Estimated by a model fitted to DFT

At the estimated r2SCAN+rVV10 level, Pm-3m TiRe(110) on Fm-3m Pt(110) shows an ideal work of separation of 5.55 J/m2.